Surrogate-model predictions

compound, theory, remark, result
P63/mmc Os(0001) grown on P3121 BaZnO2(0001), ML-r2SCAN+rVV10, this method failed a lab check: work of separation, separation work 1.2 J m-2
Pm-3m Pd3Sn(100) grown on P-3m1 MgO2H2(0001), ML-r2SCAN+rVV10, this method failed a lab check: work of separation, separation work 0.6 J m-2
Pnnm FeAs2(010) grown on I41/amd TiO2(101), ML-r2SCAN+rVV10, -, separation work 0.5 J m-2
TiN(001) deposited on B-terminated aluminium diboride-structured YB2(0001), ML-r2SCAN+rVV10, "this method has passed no lab check, and failed one on pairs that react", ideal work of separation (W_sep) 3.3 J m-2
Ce(001) deposited on Ca-terminated orthorhombic perovskite-structured CaSnO3(010), ML-r2SCAN+rVV10, this method failed a lab check: a work of adhesion's change between two substrates, ideal work of separation (W_sep) 1.6 J m-2
P63/mmc Ti2AlC(0001) grown on R-3 ZnTiO3(0001), ML-r2SCAN+rVV10, this method failed a lab check: work of separation, separation work 3.6 J m-2
P63/m Nb3S4(10-10) grown on P63/mmc Co(10-11), ML-r2SCAN+rVV10, -, separation work 1.9 J m-2
F-43m TbNiSb(110) on I41/amd HfSiO4(101), ML-r2SCAN+rVV10, -, separation work 1.8 J m-2